Machine-learning estimates for real and hypothetical materials (not calculations)

Task: estimate the ML-DFT (r2SCAN) result for a neutral oxygen vacancy defect in BaSn3O4 (space group #190) (under oxygen-rich conditions).
Answer: defect formation energy 4.10 eV

Task: estimate the ML-r2SCAN with hybrid band edges result for amorphous Zr0.7Ti0.3O1.45N0.36 on GaN (remark: a learned potential made the glass; this method failed a lab check).
Answer: conduction band offset of Zr0.7Ti0.3O1.45N0.36 with respect to GaN 0.56 eV

Q: What does ML-DFT (r2SCAN) give for Na2Ga11O17 (10-11) (space group #166)?
A: The surface energy per unit area is 0.88 J/m².

Q: What does ML-hybrid DFT (HSE06) give for copper-site magnesium in ErTa4Cu2C3O16 (space group #36) (remark: further charges may be stable; 4f levels left out)?
A: The trap level E_t − E_v (+1/0) is 1.56 eV.

Q: What does ML-DFT (r2SCAN) give for the (130) surface of NaCu (space group I41/a)?
A: The surface energy per unit area is 0.37 J/m².

Q: What does ML-RPBE give for Sr3Ni7B2 (10-11) (space group #166)?
A: The E_ad of H using RPBE is -0.72 eV.

Task: estimate the ML-RPBE result for Ru9Zn7Pd8 (311) (space group #225).
Answer: E_ad of H using RPBE -0.48 eV

Task: estimate the ML-r2SCAN+rVV10 result for the (10-1) surface of Li3Bi2 (space group C2/c).
Answer: workfunction 3.86 eV

Task: estimate the ML-DFT (r2SCAN) result for Ca2YF2 (space group #139).
Answer: modulus of rigidity 21.6 GPa

Q: What does ML-hybrid DFT (HSE06) give for MgSr2Sn3O9 (space group #5)?
A: The heat of formation is -2.19 eV/atom.

Task: estimate the ML-r2SCAN+rVV10 result for the Al(110)/ZnGa2Se4(100) interface (remark: this method failed a lab check).
Answer: W_sep 0.78 J/m²

Q: What does ML-DFT (r2SCAN) give for La4Ir2Zn (space group #12)?
A: The ρ(300 K) is 119 μΩ-cm.

Q: What does ML-hybrid DFT (HSE06) give for a tin vacancy defect in ordered MgSnAs0.5P1.5 (space group #5) (remark: further charges may be stable)?
A: The trap level E_t − E_v (+1/0) is 0.46 eV.

Q: What does ML-hybrid DFT (HSE06) give for nitrogen-site sulfur in Mg2TaN3 (space group #12) (remark: further charges may be stable)?
A: The trap level E_t − E_v (+1/0) is 2.12 eV.

Q: What does ML-DFT (r2SCAN) give for Ca4Mg4AlCN5 (space group #2)?
A: The bulk modulus B_0 is 96 GPa.

Q: What does ML-DFT (r2SCAN) give for CaPd3Be2 (space group P6/mmm)?
A: The heat of formation is -0.63 eV/atom.